Predictions of a model fitted to DFT:

We ran an ML model of a dielectric-dependent hybrid + SOC on the β-Al<sub>0.75</sub>In<sub>0.25</sub>GaO<sub>3</sub>/β-AlGaO<sub>3</sub> heterojunction, strained to β-Al<sub>0.75</sub>In<sub>0.25</sub>GaO<sub>3</sub> (001) (remark: this method failed a lab check) and found that its ΔE<sub>v</sub> (β-Al<sub>0.75</sub>In<sub>0.25</sub>GaO<sub>3</sub> relative to β-AlGaO<sub>3</sub>) is 0.1 eV.
We ran an ML model of a dielectric-dependent hybrid + SOC on LaScO3/LaAl0.5Lu0.5O3 on KTaO3(001) (remark: this method failed a lab check) and found that its ΔE<sub>v</sub> (LaScO<sub>3</sub> relative to LaAl<sub>0.5</sub>Lu<sub>0.5</sub>O<sub>3</sub>) is -0.2 eV.
When the BaZr<sub>0.75</sub>Hf<sub>0.25</sub>O<sub>3</sub>/LaScO<sub>3</sub> heterojunction, strained to BiIn<sub>0.75</sub>Lu<sub>0.25</sub>O<sub>3</sub> (001) is calculated with an ML model of a dielectric-dependent hybrid + SOC (remark: this method failed a lab check), the ΔE<sub>v</sub> (BaZr<sub>0.75</sub>Hf<sub>0.25</sub>O<sub>3</sub> relative to LaScO<sub>3</sub>) is -0.4 eV.
We ran an ML model of a dielectric-dependent hybrid + SOC on the Sr<sub>0.5</sub>Pb<sub>0.5</sub>Hf<sub>0.25</sub>Ge<sub>0.75</sub>O<sub>3</sub>/YAl<sub>0.75</sub>In<sub>0.25</sub>O<sub>3</sub> heterojunction, strained to Sr<sub>0.5</sub>Pb<sub>0.5</sub>Hf<sub>0.25</sub>Ge<sub>0.75</sub>O<sub>3</sub> (001) (remark: this method failed a lab check) and found that its ΔE<sub>v</sub> (Sr<sub>0.5</sub>Pb<sub>0.5</sub>Hf<sub>0.25</sub>Ge<sub>0.75</sub>O<sub>3</sub> relative to YAl<sub>0.75</sub>In<sub>0.25</sub>O<sub>3</sub>) is 0.9 eV.
When the AgNbO<sub>3</sub>/K<sub>0.5</sub>Ag<sub>0.5</sub>TaO<sub>3</sub> heterojunction, strained to BaTiO<sub>3</sub> (001) is calculated with an ML model of a dielectric-dependent hybrid + SOC (remark: this method failed a lab check), the ΔE<sub>v</sub> (AgNbO<sub>3</sub> relative to K<sub>0.5</sub>Ag<sub>0.5</sub>TaO<sub>3</sub>) is 0.6 eV.
When the BiAlO<sub>3</sub>/La<sub>0.5</sub>Bi<sub>0.5</sub>Al<sub>0.25</sub>Sc<sub>0.75</sub>O<sub>3</sub> heterojunction, strained to BaSnO<sub>3</sub> (001) is calculated with an ML model of a dielectric-dependent hybrid + SOC (remark: this method failed a lab check), the ΔE<sub>v</sub> (BiAlO<sub>3</sub> relative to La<sub>0.5</sub>Bi<sub>0.5</sub>Al<sub>0.25</sub>Sc<sub>0.75</sub>O<sub>3</sub>) is 0.1 eV.
We ran an ML model of a dielectric-dependent hybrid + SOC on the CaZr<sub>0.5</sub>Hf<sub>0.5</sub>O<sub>3</sub>/NaTaO<sub>3</sub> heterojunction, strained to Ba<sub>0.5</sub>Pb<sub>0.5</sub>TiO<sub>3</sub> (001) (remark: this method failed a lab check) and found that its ΔE<sub>v</sub> (CaZr<sub>0.5</sub>Hf<sub>0.5</sub>O<sub>3</sub> relative to NaTaO<sub>3</sub>) is -0.2 eV.
We ran an ML model of a dielectric-dependent hybrid + SOC on the Y<sub>0.5</sub>Bi<sub>0.5</sub>ScO<sub>3</sub>/LaScO<sub>3</sub> heterojunction, strained to SrTiO<sub>3</sub> (001) (remark: this method failed a lab check) and found that its ΔE<sub>v</sub> (Y<sub>0.5</sub>Bi<sub>0.5</sub>ScO<sub>3</sub> relative to LaScO<sub>3</sub>) is 1.0 eV.
We ran an ML model of a dielectric-dependent hybrid + SOC on the NaTaO<sub>3</sub>/PbSn<sub>0.25</sub>Ti<sub>0.75</sub>O<sub>3</sub> heterojunction, strained to BiScO<sub>3</sub> (001) (remark: this method failed a lab check) and found that its ΔE<sub>v</sub> (NaTaO<sub>3</sub> relative to PbSn<sub>0.25</sub>Ti<sub>0.75</sub>O<sub>3</sub>) is -0.9 eV.
When the β-Al<sub>0.75</sub>In<sub>0.25</sub>GaO<sub>3</sub>/β-Al<sub>0.75</sub>In<sub>0.5</sub>Ga<sub>0.75</sub>O<sub>3</sub> heterojunction, strained to β-Ga<sub>2</sub>O<sub>3</sub> (−201) is calculated with an ML model of a dielectric-dependent hybrid + SOC (remark: this method failed a lab check), the ΔE<sub>v</sub> (β-Al<sub>0.75</sub>In<sub>0.25</sub>GaO<sub>3</sub> relative to β-Al<sub>0.75</sub>In<sub>0.5</sub>Ga<sub>0.75</sub>O<sub>3</sub>) is -0.3 eV.
When the interface of CaHfO3 with La0.5Y0.5Al0.5Sc0.5O3 on BiAl0.25Sc0.75O3(001) is calculated with an ML model of a dielectric-dependent hybrid + SOC (remark: this method failed a lab check), the ΔE<sub>v</sub> (CaHfO<sub>3</sub> relative to La<sub>0.5</sub>Y<sub>0.5</sub>Al<sub>0.5</sub>Sc<sub>0.5</sub>O<sub>3</sub>) is -0.4 eV.
When the Sr<sub>0.5</sub>Pb<sub>0.5</sub>Hf<sub>0.5</sub>Ge<sub>0.5</sub>O<sub>3</sub>/K<sub>0.5</sub>Ag<sub>0.5</sub>NbO<sub>3</sub> heterojunction, strained to SrSn<sub>0.75</sub>Ti<sub>0.25</sub>O<sub>3</sub> (001) is calculated with an ML model of a dielectric-dependent hybrid + SOC (remark: this method failed a lab check), the ΔE<sub>v</sub> (Sr<sub>0.5</sub>Pb<sub>0.5</sub>Hf<sub>0.5</sub>Ge<sub>0.5</sub>O<sub>3</sub> relative to K<sub>0.5</sub>Ag<sub>0.5</sub>NbO<sub>3</sub>) is 0.4 eV.
We ran an ML model of a dielectric-dependent hybrid + SOC on the β-Al<sub>1.25</sub>Ga<sub>0.75</sub>O<sub>3</sub>/β-Al<sub>0.5</sub>In<sub>0.5</sub>GaO<sub>3</sub> heterojunction, strained to β-Al<sub>0.25</sub>Ga<sub>1.75</sub>O<sub>3</sub> (010) (remark: this method failed a lab check) and found that its ΔE<sub>v</sub> (β-Al<sub>1.25</sub>Ga<sub>0.75</sub>O<sub>3</sub> relative to β-Al<sub>0.5</sub>In<sub>0.5</sub>GaO<sub>3</sub>) is -0.3 eV.
We ran an ML model of a dielectric-dependent hybrid + SOC on the PbHfO<sub>3</sub>/KNbO<sub>3</sub> heterojunction, strained to K<sub>0.5</sub>Na<sub>0.5</sub>NbO<sub>3</sub> (001) (remark: this method failed a lab check) and found that its ΔE<sub>v</sub> (PbHfO<sub>3</sub> relative to KNbO<sub>3</sub>) is 0.8 eV.
We ran an ML model of a dielectric-dependent hybrid + SOC on the LaAl<sub>0.25</sub>Sc<sub>0.75</sub>O<sub>3</sub>/KTaO<sub>3</sub> heterojunction, strained to SrZr<sub>0.75</sub>Sn<sub>0.25</sub>O<sub>3</sub> (001) (remark: this method failed a lab check) and found that its ΔE<sub>v</sub> (LaAl<sub>0.25</sub>Sc<sub>0.75</sub>O<sub>3</sub> relative to KTaO<sub>3</sub>) is -0.1 eV.
When K0.5Ag0.5TaO3/LaScO3 on Sr0.5Pb0.5TiO3(001) is calculated with an ML model of a dielectric-dependent hybrid + SOC (remark: this method failed a lab check), the ΔE<sub>v</sub> (K<sub>0.5</sub>Ag<sub>0.5</sub>TaO<sub>3</sub> relative to LaScO<sub>3</sub>) is 0.2 eV.
We ran an ML model of a dielectric-dependent hybrid + SOC on the BaTiO<sub>3</sub>/Ba<sub>0.5</sub>Sr<sub>0.5</sub>Hf<sub>0.25</sub>Ti<sub>0.75</sub>O<sub>3</sub> heterojunction, strained to PbZrO<sub>3</sub> (001) (remark: this method failed a lab check) and found that its ΔE<sub>v</sub> (BaTiO<sub>3</sub> relative to Ba<sub>0.5</sub>Sr<sub>0.5</sub>Hf<sub>0.25</sub>Ti<sub>0.75</sub>O<sub>3</sub>) is 0.2 eV.
We ran an ML model of a dielectric-dependent hybrid + SOC on SrSnO3/LaScO3 on SrTiO3(001) (remark: this method failed a lab check) and found that its ΔE<sub>v</sub> (SrSnO<sub>3</sub> relative to LaScO<sub>3</sub>) is -0.8 eV.
We ran an ML model of a dielectric-dependent hybrid + SOC on the SrGeO<sub>3</sub>/PbTiO<sub>3</sub> heterojunction, strained to KTa<sub>0.25</sub>Nb<sub>0.75</sub>O<sub>3</sub> (001) (remark: this method failed a lab check) and found that its ΔE<sub>v</sub> (SrGeO<sub>3</sub> relative to PbTiO<sub>3</sub>) is -1.0 eV.
When the Ba<sub>0.5</sub>Ca<sub>0.5</sub>Zr<sub>0.75</sub>Sn<sub>0.25</sub>O<sub>3</sub>/SrTiO<sub>3</sub> heterojunction, strained to SrHf<sub>0.25</sub>Ti<sub>0.75</sub>O<sub>3</sub> (001) is calculated with an ML model of a dielectric-dependent hybrid + SOC (remark: this method failed a lab check), the ΔE<sub>v</sub> (Ba<sub>0.5</sub>Ca<sub>0.5</sub>Zr<sub>0.75</sub>Sn<sub>0.25</sub>O<sub>3</sub> relative to SrTiO<sub>3</sub>) is -0.8 eV.
When KNbO3/BiAlO3 on BiAlO3(001) is calculated with an ML model of a dielectric-dependent hybrid + SOC (remark: this method failed a lab check), the ΔE<sub>v</sub> (KNbO<sub>3</sub> relative to BiAlO<sub>3</sub>) is -0.8 eV.
When the PbTiO<sub>3</sub>/Sr<sub>0.5</sub>Pb<sub>0.5</sub>ZrO<sub>3</sub> heterojunction, strained to Sr<sub>0.5</sub>Ca<sub>0.5</sub>ZrO<sub>3</sub> (001) is calculated with an ML model of a dielectric-dependent hybrid + SOC (remark: this method failed a lab check), the ΔE<sub>v</sub> (PbTiO<sub>3</sub> relative to Sr<sub>0.5</sub>Pb<sub>0.5</sub>ZrO<sub>3</sub>) is 0.2 eV.
We ran an ML model of a dielectric-dependent hybrid + SOC on β-Al0.75In0.25GaO3/β-Al0.75Ga1.25O3 on β-In0.25Ga1.75O3(010) (remark: this method failed a lab check) and found that its ΔE<sub>v</sub> (β-Al<sub>0.75</sub>In<sub>0.25</sub>GaO<sub>3</sub> relative to β-Al<sub>0.75</sub>Ga<sub>1.25</sub>O<sub>3</sub>) is 0.0 eV.
We ran an ML model of a dielectric-dependent hybrid + SOC on the BiLuO<sub>3</sub>/KTaO<sub>3</sub> heterojunction, strained to KNb<sub>0.75</sub>Sb<sub>0.25</sub>O<sub>3</sub> (001) (remark: this method failed a lab check) and found that its ΔE<sub>v</sub> (BiLuO<sub>3</sub> relative to KTaO<sub>3</sub>) is 1.1 eV.
When the β-Al<sub>0.75</sub>In<sub>0.5</sub>Ga<sub>0.75</sub>O<sub>3</sub>/β-Al<sub>1.5</sub>In<sub>0.5</sub>O<sub>3</sub> heterojunction, strained to β-AlIn<sub>0.25</sub>Ga<sub>0.75</sub>O<sub>3</sub> (010) is calculated with an ML model of a dielectric-dependent hybrid + SOC (remark: this method failed a lab check), the ΔE<sub>v</sub> (β-Al<sub>0.75</sub>In<sub>0.5</sub>Ga<sub>0.75</sub>O<sub>3</sub> relative to β-Al<sub>1.5</sub>In<sub>0.5</sub>O<sub>3</sub>) is 0.3 eV.
We ran an ML model of a dielectric-dependent hybrid + SOC on the β-Al<sub>0.25</sub>Ga<sub>1.75</sub>O<sub>3</sub>/β-Al<sub>0.75</sub>In<sub>0.5</sub>Ga<sub>0.75</sub>O<sub>3</sub> heterojunction, strained to β-Al<sub>0.5</sub>In<sub>0.5</sub>GaO<sub>3</sub> (−201) (remark: this method failed a lab check) and found that its ΔE<sub>v</sub> (β-Al<sub>0.25</sub>Ga<sub>1.75</sub>O<sub>3</sub> relative to β-Al<sub>0.75</sub>In<sub>0.5</sub>Ga<sub>0.75</sub>O<sub>3</sub>) is -0.2 eV.
We ran an ML model of a dielectric-dependent hybrid + SOC on BaSn0.5Ti0.5O3/La0.5Bi0.5LuO3 on BaSn0.5Ti0.5O3(001) (remark: this method failed a lab check) and found that its ΔE<sub>v</sub> (BaSn<sub>0.5</sub>Ti<sub>0.5</sub>O<sub>3</sub> relative to La<sub>0.5</sub>Bi<sub>0.5</sub>LuO<sub>3</sub>) is -1.3 eV.
We ran an ML model of a dielectric-dependent hybrid + SOC on the CaSnO<sub>3</sub>/Sr<sub>0.5</sub>Pb<sub>0.5</sub>SnO<sub>3</sub> heterojunction, strained to SrTiO<sub>3</sub> (001) (remark: this method failed a lab check) and found that its ΔE<sub>v</sub> (CaSnO<sub>3</sub> relative to Sr<sub>0.5</sub>Pb<sub>0.5</sub>SnO<sub>3</sub>) is -1.4 eV.
When KTa0.5Nb0.5O3/YScO3 on GdScO3(001) is calculated with an ML model of a dielectric-dependent hybrid + SOC (remark: this method failed a lab check), the ΔE<sub>v</sub> (KTa<sub>0.5</sub>Nb<sub>0.5</sub>O<sub>3</sub> relative to YScO<sub>3</sub>) is 0.0 eV.
When the LaLuO<sub>3</sub>/KTa<sub>0.5</sub>Nb<sub>0.5</sub>O<sub>3</sub> heterojunction, strained to Sr<sub>0.5</sub>Pb<sub>0.5</sub>SnO<sub>3</sub> (001) is calculated with an ML model of a dielectric-dependent hybrid + SOC (remark: this method failed a lab check), the ΔE<sub>v</sub> (LaLuO<sub>3</sub> relative to KTa<sub>0.5</sub>Nb<sub>0.5</sub>O<sub>3</sub>) is 0.2 eV.
We ran an ML model of a dielectric-dependent hybrid + SOC on β-In0.25Ga1.75O3/β-Al0.75Ga1.25O3 on β-In0.25Ga1.75O3(010) (remark: this method failed a lab check) and found that its ΔE<sub>v</sub> (β-In<sub>0.25</sub>Ga<sub>1.75</sub>O<sub>3</sub> relative to β-Al<sub>0.75</sub>Ga<sub>1.25</sub>O<sub>3</sub>) is -0.1 eV.
We ran an ML model of a dielectric-dependent hybrid + SOC on the PbHf<sub>0.5</sub>Ti<sub>0.5</sub>O<sub>3</sub>/CaZrO<sub>3</sub> heterojunction, strained to PbHf<sub>0.5</sub>Ti<sub>0.5</sub>O<sub>3</sub> (001) (remark: this method failed a lab check) and found that its ΔE<sub>v</sub> (PbHf<sub>0.5</sub>Ti<sub>0.5</sub>O<sub>3</sub> relative to CaZrO<sub>3</sub>) is 1.3 eV.